According to ML-r²SCAN, Ir4La8Ba (space group C2/m) has a Drude plasma energy ħΩ_p of 1.99 eV.
At the ML model of the bands' velocities (r2SCAN, with PBEsol's spin-orbit correction) level, Nb9Ti16Y6N22 (space group P21/m) shows an unscreened plasma frequency ω_p from the r²SCAN functional of 2.35 eV.
At the ML-r²SCAN level, Ag2RuLa8 (space group C2/m) shows a Drude plasma energy ħΩ_p of 2.20 eV.
At the ML-r²SCAN level, Bi4FeMn8As4 (space group P-3m1) shows a Drude plasma energy ħΩ_p of 3.22 eV.
According to ML-r2SCAN+rVV10, Sn3Ag4Te8 (space group R-3m) has a Drude plasma energy ħΩ_p of 2.57 eV.
At the ML-r2SCAN+rVV10 level, SnLiTe2 (space group C2/c) shows a Drude plasma energy ħΩ_p of 3.33 eV.
According to ML-r²SCAN, BaLi12Sn3SbPd5 (space group P1) has a Drude plasma energy ħΩ_p of 3.05 eV.
At the ML-r²SCAN level, SrSc5Sn2RuPt (space group Cmcm) shows a Drude plasma energy ħΩ_p of 2.15 eV.
At the ML-r²SCAN level, Ga2CuBaSi (space group Imm2) shows a Drude plasma energy ħΩ_p of 4.17 eV.
At the ML-r²SCAN level, AgSr5 (space group C2/m) shows a Drude plasma energy ħΩ_p of 2.63 eV.
At the ML-r²SCAN level, CuPd3Ca2 (space group R-3m) shows a Drude plasma energy ħΩ_p of 4.27 eV.
According to ML-r²SCAN, VMnSn14 (space group P4/mmm) has a Drude plasma energy ħΩ_p of 4.51 eV.
At the ML-r²SCAN level, Ga2Ni3Ca (space group P6/mmm) shows a Drude plasma energy ħΩ_p of 4.69 eV.
According to ML-r²SCAN, YMg2Ba (space group Cmcm) has a Drude plasma energy ħΩ_p of 2.41 eV.
According to ML-r²SCAN, Sn2Au4MgSr (space group Amm2) has a Drude plasma energy ħΩ_p of 4.41 eV.
At the ML-r²SCAN level, Ga2Cr10La (space group Fmmm) shows a Drude plasma energy ħΩ_p of 1.62 eV.
According to ML-r²SCAN, Cu3Be9NdGe2P2 (space group Pmm2) has a Drude plasma energy ħΩ_p of 3.40 eV.
At the ML-r2SCAN, from the Fermi surface level, SnAlMo2 (space group F-43m) shows a ⟨ω_p⟩ of 4.90 eV.
According to ML-r2SCAN+rVV10, Ag2PdCl5 (space group Cmcm) has a Drude plasma energy ħΩ_p of 2.26 eV.
At the ML-r²SCAN level, Zn9Sc2Ba3 (space group P-3m1) shows a Drude plasma energy ħΩ_p of 2.89 eV.
According to ML-r²SCAN, Zn5YBa4 (space group P4/mmm) has a Drude plasma energy ħΩ_p of 3.87 eV.
According to ML-r²SCAN, Pt3Au (space group Pnma) has a Drude plasma energy ħΩ_p of 5.10 eV.
At the ML-r²SCAN level, Sn4Pd3Ni (space group Pm) shows a Drude plasma energy ħΩ_p of 5.32 eV.
At the ML-r2SCAN+rVV10 level, Ca8Co3Ge8Pd (space group P3) shows a Drude plasma energy ħΩ_p of 1.81 eV.
According to ML-r²SCAN, Rh4MgLa2P3 (space group P-4m2) has a Drude plasma energy ħΩ_p of 2.93 eV.
According to ML-r²SCAN, Cd3AuAg (space group C2/c) has a Drude plasma energy ħΩ_p of 7.08 eV.
At the ML-r²SCAN level, Co4Fe3V2 (space group C2/m) shows a Drude plasma energy ħΩ_p of 3.63 eV.
According to ML-r²SCAN, Os3MnB8 (space group P63/mmc) has a Drude plasma energy ħΩ_p of 3.93 eV.
According to ML-r2SCAN+U, RhNiAg2F8 (space group P2/m) has a Drude plasma energy ħΩ_p of 0.75 eV.
According to ML-r²SCAN, Ca5La3AsPt14 (space group P4/mmm) has a Drude plasma energy ħΩ_p of 3.09 eV.
According to ML-r²SCAN, Al2Ni2CaSi (space group Cmmm) has an unscreened plasma frequency ω_p from the r²SCAN functional of 4.93 eV.
At the ML-r²SCAN level, Ti2NpS4 (space group C2/m) shows a Drude plasma energy ħΩ_p of 1.42 eV.